the (112) CuTe₂Si surface [P4₂/mmc, No. 131] was studied in ML-BEEF-vdW, on RPBE's structures, where its N adsorption energy (BEEF-vdW) equals 0.61 eV.
Within an ML model of the study of adsorption in HSE06 (starting from r2SCAN+rVV10's structures), the (001) Ca₅AuTe₄ surface [I4/mmm, No. 139] is found to have an E_ad of O using HSE06 of 0.02 eV.